Estimates for ideal, clean interfaces

According to ML-predicted r²SCAN+rVV10, a ScNi2 (110)/PtTe (0001) stack has a work of separation of 2.38 J/m².

According to ML-predicted r²SCAN+rVV10, Fd-3m Ti2C(100) on Pm-3m BaSnO3(110) (remark: this method failed a lab check: work of separation) has a work of separation of 4.25 J/m².